Estimates, from a fitted model

# ML-estimated fundamental gap [electron-volts]; ML-estimated modulus of rigidity [GPa]; ML-estimated melting temperature [K]; ML-estimated bulk modulus [GPa]
LaAl<sub>2</sub>BiO<sub>6</sub> (space group Pnma) 3.8 95 1762 165
Ba3Si1.3Bi1.7Se8 1.5 18.3 1271 35.2
NaKO 3.4 19.9 1044 40.5
BaIn<sub>2</sub>Ge<sub>0.25</sub>Si<sub>0.75</sub>Se<sub>6</sub> 2.3 17.0 1213 34.8
Ag<sub>2</sub>CdGeSe<sub>4</sub> 1.4 14.5 1073 49.5
Na2.94Li0.06RhCl6 2.1 9.8 748 22.3
MnCu<sub>2</sub>O<sub>4</sub> 1.2 51 1305 132
CsRb(PTe<sub>4</sub>)<sub>2</sub> 1.4 6.6 734 13.0